A fitted model's guesses (not simulated directly).

[ML-r²SCAN+rVV10 with HSE06 band edges] hexagonal BN(0001)/ScAlO₃(110) heterostructure: valence band offset E_v(BN) − E_v(ScAlO₃) = 0.67 eV
[ML-r²SCAN+rVV10 with HSE06 band edges] CaCl₂(100)/Gd₂O₃(110) heterostructure (remark: 4f levels left out): valence band offset E_v(CaCl₂) − E_v(Gd₂O₃) = -0.87 eV
[ML-r²SCAN+rVV10 with HSE06 band edges] cubic CuI(100)/Ge(100) heterostructure: valence band offset E_v(CuI) − E_v(Ge) = -0.69 eV
[ML-r²SCAN+rVV10 with HSE06 band edges] BiPO₄(101̄0)/NiSi₃P₄(102) heterostructure: valence band offset E_v(BiPO₄) − E_v(NiSi₃P₄) = -3.22 eV
[ML-r²SCAN+rVV10 with HSE06 band edges] BaWO₄(001)/CdAs₂(100) heterostructure: valence band offset E_v(BaWO₄) − E_v(CdAs₂) = -3.93 eV
[ML-r²SCAN+rVV10 with HSE06 band edges] P4/nmm SnO(001) on P42/mnm TiO2(100): valence band offset E_v(SnO) − E_v(TiO₂) = 2.90 eV
[ML-r²SCAN+rVV10 with HSE06 band edges] rhombohedral Al₂O₃(011̄2)/AlGaN₂(110) [wurtzite (10-10)] heterostructure, fit 2: valence band offset E_v(Al₂O₃) − E_v(AlGaN₂) = -1.69 eV
[ML-r²SCAN+rVV10 with HSE06 band edges] Pnma PbBr2(001) on R-3c Ga2O3(10-11): valence band offset E_v(PbBr₂) − E_v(Ga₂O₃) = 1.53 eV
[ML-r²SCAN+rVV10 with HSE06 band edges] Fm-3m SrO(100) on Fm-3m Li2S(110): valence band offset E_v(SrO) − E_v(Li₂S) = -0.49 eV
[ML-r²SCAN+rVV10 with HSE06 band edges] Ba₂PbO₄(001)/AlGaN₂(100) [wurtzite (11-20)] heterostructure: valence band offset E_v(Ba₂PbO₄) − E_v(AlGaN₂) = -1.46 eV
[ML-r²SCAN+rVV10 with HSE06 band edges] MgWO₄(010)/triclinic HfZrO₄(110) [baddeleyite (110)] heterostructure: valence band offset E_v(MgWO₄) − E_v(HfZrO₄) = -1.00 eV
[ML-r²SCAN+rVV10 with HSE06 band edges] Sm₂O₂S(0001)/BaSnO₃(110) heterostructure, fit 2 (remark: 4f levels left out): valence band offset E_v(Sm₂O₂S) − E_v(BaSnO₃) = 1.59 eV
[ML-r²SCAN+rVV10 with HSE06 band edges] ScAlO₃(001)/SiC(110) [F4̄3m] heterostructure, fit 2: valence band offset E_v(ScAlO₃) − E_v(SiC) = -2.77 eV
[ML-r²SCAN+rVV10 with HSE06 band edges] NaBr(100)/Ca₄As₂O(001) heterostructure: valence band offset E_v(NaBr) − E_v(Ca₄As₂O) = -3.02 eV
[ML-r²SCAN+rVV10 with HSE06 band edges] TlI(010)/GaAs(100) heterostructure, fit 2: valence band offset E_v(TlI) − E_v(GaAs) = -1.14 eV
[ML-r²SCAN+rVV10 with HSE06 band edges] Lu₂Ti₂O₇(110)/6H SiC(101̄0) heterostructure: valence band offset E_v(Lu₂Ti₂O₇) − E_v(SiC) = -2.37 eV
[ML-r²SCAN+rVV10 with HSE06 band edges] Bi₂Al₄O₉(010)/hexagonal MoTe₂(0001) heterostructure: valence band offset E_v(Bi₂Al₄O₉) − E_v(MoTe₂) = -1.44 eV
[ML-r²SCAN+rVV10 with HSE06 band edges] Si₃Ge(210) [diamond structure (310)]/Ho₂O₂Se(0001) heterostructure (remark: 4f levels left out): valence band offset E_v(Si₃Ge) − E_v(Ho₂O₂Se) = 1.40 eV
[ML-r²SCAN+rVV10 with HSE06 band edges] K₃P(0001)/Cu₂ZnSnS₄(100) heterostructure, fit 2: valence band offset E_v(K₃P) − E_v(Cu₂ZnSnS₄) = 0.59 eV
[ML-r²SCAN+rVV10 with HSE06 band edges] Bi₂MgO₆(110)/Sr₂SnS₄(100) heterostructure, fit 2: valence band offset E_v(Bi₂MgO₆) − E_v(Sr₂SnS₄) = -0.90 eV
[ML-r²SCAN+rVV10 with HSE06 band edges] AlSb(110)/MgO(100) heterostructure, fit 2: valence band offset E_v(AlSb) − E_v(MgO) = 2.92 eV
[ML-r²SCAN+rVV10 with HSE06 band edges] ZnSe(110)/cubic SrZrO₃(100) heterostructure: valence band offset E_v(ZnSe) − E_v(SrZrO₃) = 1.46 eV
[ML-r²SCAN+rVV10 with HSE06 band edges] P42/mnm MgF2(101) on Fm-3m PbSe(100): valence band offset E_v(MgF₂) − E_v(PbSe) = -5.93 eV
[ML-r²SCAN+rVV10 with HSE06 band edges] LaCuO₂(011̄2)/trigonal SiO₂(101̄0) heterostructure, fit 2: valence band offset E_v(LaCuO₂) − E_v(SiO₂) = 2.73 eV
[ML-r²SCAN+rVV10 with HSE06 band edges] NaInSe₂(101̄4)/SiGe(110) heterostructure: valence band offset E_v(NaInSe₂) − E_v(SiGe) = -1.73 eV
[ML-r²SCAN+rVV10 with HSE06 band edges] BaPdS₂(010)/Si(100) heterostructure, fit 2: valence band offset E_v(BaPdS₂) − E_v(Si) = -0.59 eV
[ML-r²SCAN+rVV10 with HSE06 band edges] Sb₂AsS₂(201̄)/BaO(100) heterostructure: valence band offset E_v(Sb₂AsS₂) − E_v(BaO) = 1.33 eV
[ML-r²SCAN+rVV10 with HSE06 band edges] P63/mmc LaSeF(10-10) on I4/mmm Ba2ZnN2(001): valence band offset E_v(LaSeF) − E_v(Ba₂ZnN₂) = -1.93 eV
[ML-r²SCAN+rVV10 with HSE06 band edges] Fm-3m SnF3(110) on R-3c Al2O3(0001): valence band offset E_v(SnF₃) − E_v(Al₂O₃) = 0.60 eV
[ML-r²SCAN+rVV10 with HSE06 band edges] Ba₂OTe(001)/PrOCl(001) heterostructure (remark: 4f levels left out): valence band offset E_v(Ba₂OTe) − E_v(PrOCl) = 3.61 eV
[ML-r²SCAN+rVV10 with HSE06 band edges] hexagonal BN(0001)/BaS(100) heterostructure: valence band offset E_v(BN) − E_v(BaS) = -1.79 eV
[ML-r²SCAN+rVV10 with HSE06 band edges] KCl(100)/RbLaO₂(0001) heterostructure: valence band offset E_v(KCl) − E_v(RbLaO₂) = -4.70 eV